We used a machine-learned model to estimate what the named method would give for every value below; these are not calculations or measurements. Some random noise has been added.

Entry for a nearest-neighbor Ge_Be–Nb_Be pair in wurtzite beryllium oxide: surrogate HSE06 hybrid DFT binding energy (positive if they attract) (between neutral defects) = -0.05 eV.
The surrogate r2SCAN meta-GGA functional places the relaxed work of separation (cost per unit area of detaching the film, with the impurity on the more favourable face) for the In(101)/MnP-structured NiSi(011) boundary decorated with a sheet density of 6.0e14 B atoms per cm² (remark: not checked against measurements) at 0.9 J/m^2.
In surrogate HSE06 hybrid DFT, the Eb for neutral pair from neutral constituents (isolated defects minus complex) associated with interstitial H paired with a Cr substitutional on Ge in zincblende Si0.5Ge0.5 (ordered alloy) is about 2.36 eV.
[surrogate HSE06 hybrid DFT] The binding energy (positive if they attract) (between neutral defects) for the Na–Pd complex (Na(Ga)–Pd(i)) in beta-gallium oxide is about 4.58 eV.
With exchange and correlation described by surrogate r2SCAN meta-GGA, the interfacial work of separation (both surfaces relaxed, impurity retained by the one that binds it more strongly) for Mg(0001) on FeB-structured TiB(210) with B at 6.4 atoms per nm² between them (remark: not checked against measurements) is 2.4 J/m^2.
Method: surrogate HSE06 hybrid DFT; property: binding energy E_b for neutral pair from neutral constituents (energy cost of separating the pair); structure: an interstitial Ru atom paired with a Ge-for-Ga substitution in zinc-blende gallium monoarsenide (No. 216); value: about 0.1 eV.
Surrogate HSE06 hybrid DFT puts the binding energy of the complex for neutral defects (energy released on pairing) for a pair made of a calcium-for-germanium substitution and an oxygen-for-germanium substitution in zinc-blende Si$_{0.5}$Ge$_{0.5}$ (an ordered alloy) at 2.77 eV.
In this work, the association energy (neutral pair from neutral constituents, positive means attraction) for a Mnᵢ-Bi(Ge) pair in diamond-cubic germanium (Fd3̄m) at the surrogate HSE06 hybrid DFT level is 0.5 eV.
Note that the surrogate HSE06 hybrid DFT binding energy of the complex for neutral defects (positive if bound) for interstitial Hf next to interstitial Sc in wurtzite AlN (P63mc) is -0.3 eV.
